Rough figures, taken from calculations and perturbed at random

monoclinic HfO2, S on O's site next to Sr on Hf's site / approximate HSE06 (remark: S_O–Sr_Hf(+4) may not be converged; the host may rearrange around Sr_Hf(0)) / complex binding energy for total charge +4: 3.87 eV